Rough figures, taken from calculations and perturbed at random.

For reference, the approximate HSE06 complex binding energy (Fermi level at the host's own trapped hole's level, positive if bound) for a W–vacancy defect pair (WHf–VHf) in monoclinic HfO<sub>2</sub> (remark: W_Hf–v_Hf(+2) can rearrange into a lower defect; the host may rearrange around W_Hf–v_Hf(+2); a lower state of W_Hf–v_Hf(+2) may be missing; W_Hf–v_Hf can rearrange into a lower defect; v_Hf(+1) can rearrange into a lower defect; the host may rearrange around v_Hf(+1); a lower state of v_Hf(+1) may be missing) is -0.80 eV.
The value we adopt for the approximate HSE06 complex binding energy ((Ti<sub>Hf</sub>–V<sub>O</sub>)<sup>2+</sup> from Ti<sub>Hf</sub><sup>0</sup> + V<sub>O</sub><sup>2+</sup>, positive if bound) of a Ti–vacancy defect pair (TiHf–VO) in HfSiO<sub>4</sub> (No. 141) is about 0.46 eV.
The approximate r2SCAN complex binding energy ((C<sub>O</sub>–Sr<sub>Zr</sub>)<sup>4+</sup> from C<sub>O</sub><sup>6+</sup> + Sr<sub>Zr</sub><sup>2-</sup>, positive if bound) for a C–Sr defect pair (CO–SrZr) in monoclinic ZrO<sub>2</sub> (No. 14) (remark: C_O–Sr_Zr(+4) is lower with its parts further apart; the host may rearrange around C_O–Sr_Zr(+4); C_O–Sr_Zr(+4) may not be converged; C_O(+6) may not be converged) is 3.0 eV.
Modelling a Mg–Ta defect pair (MgHf–TaHf) in monoclinic HfO<sub>2</sub> with approximate HSE06, one finds that the complex binding energy ((Mg<sub>Hf</sub>–Ta<sub>Hf</sub>)<sup>2-</sup> from Mg<sub>Hf</sub><sup>2-</sup> + Ta<sub>Hf</sub><sup>0</sup>, positive if bound) is 0.18 eV.
With the approximate HSE06 functional, the complex binding energy ((C<sub>O</sub>–Li<sub>Ga</sub>)<sup>2+</sup> from C<sub>O</sub><sup>4+</sup> + Li<sub>Ga</sub><sup>2-</sup>, positive if bound) for a C–Li defect pair (CO–LiGa) in beta-Ga<sub>2</sub>O<sub>3</sub> (No. 12) works out to 4.39 eV.
The complex binding energy ((B<sub>Ga</sub>–H<sub>i</sub>)<sup>1-</sup> from B<sub>Ga</sub><sup>0</sup> + H<sub>i</sub><sup>1-</sup>, positive if bound) obtained with approximate HSE06 for a B–H defect pair (B<sub>Ga</sub>–H<sub>i</sub>) in zinc-blende GaAs is 1.25 eV.
This section concerns Al on Zr's site next to Hf on Zr's site in monoclinic ZrO2 (P21/c) (remark: the host may rearrange around Al_Zr–Hf_Zr(+1); the host may rearrange around Al_Zr(+1)), whose complex binding energy ((Al<sub>Zr</sub>–Hf<sub>Zr</sub>)<sup>1+</sup> from Al<sub>Zr</sub><sup>1+</sup> + Hf<sub>Zr</sub><sup>0</sup>, positive if bound) in approximate HSE06 is -0.2 eV.
Within the approximate PBE0 approximation, the complex binding energy ((Al<sub>Si</sub>–V<sub>O</sub>)<sup>1+</sup> from Al<sub>Si</sub><sup>1-</sup> + V<sub>O</sub><sup>2+</sup>, positive if bound) for an Al–vacancy defect pair (AlSi–VO) in Si<sub>2</sub>N<sub>2</sub>O (No. 36) takes the value 2.4 eV.
